Machine-learning estimates, not calculations

We ran surrogate HSE06 on a manganese interstitial complexed with a nitrogen substitutional on oxygen in baddeleyite-type hafnium oxide (remark: shallow levels aren't counted) and found that its (1+/0) CTL above the VBM is 3.12 eV.
When Ge on Si's site next to interstitial Mn in β-Si3N4 [P63/m] is calculated with ML-HSE06 (remark: shallow levels aren't counted), the (3+/2+) CTL above the VBM is 0.13 eV.
We ran ML-HSE06 on a hydrogen interstitial complexed with a sodium substitutional on boron in boron nitride (BN) [F-43m, No. 216] (remark: shallow levels aren't counted) and found that its (1+/0) CTL above the VBM is 0.6 eV.
When Ba on Sn's site next to N on O's site in rutile SnO2 [P42/mnm] is calculated with ML-predicted HSE06 (remark: shallow levels aren't counted), the (0/2−) CTL above the VBM is 1.99 eV.